Machine-learning estimates, not calculations

Q: What does ML-r²SCAN+rVV10 give for the anti-anatase-type Mo2N (100)–La (001) interface (remark: this method has passed no lab check, and failed one on pairs that react)?
A: The work of separation is 2.34 J/m².